Estimated by a model fitted to DFT

At the ML-HSE06 level, the complex formed by lutetium replacing hafnium and molybdenum replacing hafnium (Lu_Hf–Mo_Hf) in polar orthorhombic hafnium oxide in Pca2₁ (remark: shallow levels aren't counted) shows a transition level above valence band (-3/-4) of 5.37 eV.